formula; symmetry; case; functional; result
(11-20) Ti6CuGa surface; P-6m2; -; ML-r2SCAN; vacuum work function 3.50 eV
CaCu2As2; C2/m; -; ML-r2SCAN; estimated energy gap 0.00 eV
Sr3PtO4; Cmmm; (201) surface; an ML model of the study of adsorption in HSE06 (starting from r2SCAN+rVV10's structures); hydrogen adsorption energy calculated with the HSE06 hybrid functional -0.71 eV
(010) AlNb surface; Cmmm; -; ML-r2SCAN+rVV10; vacuum work function 4.33 eV